ML-r²SCAN+U and HSE06 gives MnHfGeO6 [P42nm] an electronic permittivity of 5.24.
ML-DFT-r2SCAN predicts that Ag2ZnGeS4 [I-4] has an electronic permittivity of 6.45.
ML-DFT-HSE06 predicts that CuAl2AsSe2 [I-4m2] has an electronic permittivity of 6.75.
ML-DFT-r2SCAN predicts that Ge2Te3 [P-1] has an electronic permittivity by r2SCAN of 8.5.
ML-DFT-r2SCAN gives CCl3F [Pbca] an electronic permittivity of 2.44.
ML-r²SCAN+U and HSE06 gives CaNdFeTaO6 [Amm2] an electronic permittivity of 4.29.
ML-DFT-r2SCAN predicts that Ga3Te4W2Se12S6 [I-4] has an electronic permittivity of 8.2.
ML-DFT-r2SCAN gives nitryl fluoride (NO2F) [Fmm2] an electronic permittivity of 2.06.
ML-DFT-HSE06 gives TlAg31S16 [Imm2] an electronic permittivity of 7.56.
ML-DFT-r2SCAN gives Cs2Ag2BeAs2 [R-3m] an electronic permittivity by r2SCAN of 6.10.
ML-DFT-HSE06 gives strontium hydride chloride (SrHCl) [P4/nmm] an electronic permittivity of 3.29.
ML-r²SCAN and r²SCAN+rVV10 gives Bi7SbMo4O20 [Aem2] an electronic permittivity of 7.77.
ML-DFT-HSE06 gives PdMoF6 [R-3] an electronic permittivity of 3.03.
ML-DFT-HSE06 gives BaCuTi4O10 [P4/ncc] an electronic permittivity of 4.55.
ML-r²SCAN+U and HSE06 predicts that Ca2CrSbO6 [C2/m] has an electronic permittivity of 4.04.
ML-DFT-HSE06 gives YZn3CuPo3Sb [P-1] an electronic permittivity of 12.8.